hexagonal K2Sn3Te3 (potassium tin telluride) (P63/mcm), (11-23) surface plane by ML-r2SCAN+rVV10 → surface energy 0.31 J/m2
triclinic Pr3FeO7 (praseodymium iron oxide) (P-1), (001) surface plane by ML-DFT (r2SCAN) → surface energy 0.84 J/m2
triclinic Al4GeSSe3 (11-1) (P1) by ML-r2SCAN+rVV10 → surface energy 0.77 J/m2
orthorhombic CoAlSi (cobalt aluminum silicide) (Pnma), (001) surface plane by ML-DFT (r2SCAN) → surface energy 1.79 J/m2